Machine-learning estimates, not calculations

Q: What does ML-r2SCAN+rVV10 give for a P4₂/mnm TaO₂ (100)/R3̄ SbI₃ (0001) junction (remark: this method failed a lab check: work of separation)?
A: The ideal work of separation is 0.23 J/m2.

Q: What does ML-r2SCAN+rVV10 give for Pm-3m YbPd(110) on P63/mmc Nb2GaC(0001)?
A: The ideal work of separation is 3.14 J/m2.

Task: estimate the ML-r2SCAN+rVV10 result for a F4̄3m LiAlSi (110)/Fm3̄m Mg₂Sn (110) junction.
Answer: ideal work of separation 1.01 J/m2

Q: What does ML-r2SCAN+rVV10 give for P63/mmc Lu(10-10) on R-3 MgTiO3(01-12) (remark: this method failed a lab check: work of separation)?
A: The ideal work of separation is 2.3 J/m2.